Estimates, from a fitted model

For each compound: ML-estimated bulk modulus [GPa]; ML-estimated room-temperature thermal conductivity [W/(m K)]
H₃₀K₄O₂₃Se₂ 20.0, 1.1
Al₂N₃Ti₅ 187, 20
Ho3Zr10Sn8 93, 12
O₇ReSc₃ 188, 5.1
PtSb₃ 111, 5.4
Mg₀.₄₉Fe₀.₄₈₃Te₀.₀₀₂₇Ti₀.₀₂₄₃O [#225] 155, 6.0
NaRu₆ 229, 38
RhGeSe 135, 9